# Output of a DFT surrogate for real and hypothetical materials (not first-principles results)

We ran ML-r²SCAN on Ag1 Al2 Mn2 O8 (C2/m) and found that its hole mass is 3.8 m_e.

We ran ML-r²SCAN+rVV10 on a tetragonal BaTiO3 (100)/TeO3 (11-20) junction (remark: this method failed a lab check) and found that its work of separation is 1.77 J/m².

We ran ML-r²SCAN+rVV10 with HSE06 band edges on the TiAl (101)/MgTiO3 (0001) (ilmenite structure) interface and found that its electron barrier is 0.56 eV.

We ran ML-HSE on Cu6 Ge3 Hg1 Ni11 O24 (P6_3mc) and found that its electronic permittivity is 4.77.